Estimates, from a fitted model

Columns: ML-estimated band gap [eV]; ML-estimated enthalpy of formation [eV/atom]
Tl2Si(PS3)2: 2.51 -0.47
Mg3B2N4: 4.30 -1.06
VIrSb: 0.44 -0.38
MgIrSe3: 1.07 -0.72
CsZn0.32Cd3.68Ga5S12: 3.13 -0.95
K2Ag3Sb2.97Bi0.03S7: 2.01 -0.50
BaI0.5Br1.5: 5.85 -2.50
tetragonal BaSr0.8Zn0.2O2 (I4/mcm, No. 140): 4.25 -2.85
Rb2Tb2Ti3O10: 3.35 -3.30
cubic KCdAs0.75P0.25 (F-43m, No. 216): 0.60 -0.49
KCr2.85Al0.15S5: 1.25 -1.07
Al0.34Ga1.52In0.028Bi0.112O3: 4.68 -2.36
Ca3Al1.92B0.08N4: 3.55 -1.34
Mo0.95Sb0.05S2: 1.81 -0.93
rhombohedral Ca3CeNb3O12 (R-3, No. 148): 3.45 -3.33
LiTi2O12N3: 3.36 -1.36
orthorhombic AgErCdS3 (Cmcm, No. 63): 2.37 -1.24
As0.06Sb0.94OsSe: 0.70 -0.26
Cu6AsS5Cl (F-43m): 1.55 -0.30
Sr2CuAg2(SeO)2: 1.28 -1.47
TlGe2Sb5Te10: 0.41 -0.18
CsBSe2: 2.87 -0.79
RbEuSiS4: 1.77 -1.56
Be0.5Cd0.5Se: 2.92 -0.78
KNdGa4O0.68S7.32: 3.24 -1.37
FePSe: 0.29 -0.43
orthorhombic Nd4GaBiS9 (Aea2, No. 41): 2.09 -1.77
PrSm6TmS12: 2.12 -2.34
K2CuGeO4: 2.62 -1.74
cubic Rb2SnBr5.59I0.41 (Fm-3m, No. 225): 2.39 -1.40
K2FeGe3Te8: 0.93 -0.41
Al2SiPbSe6: 2.29 -0.79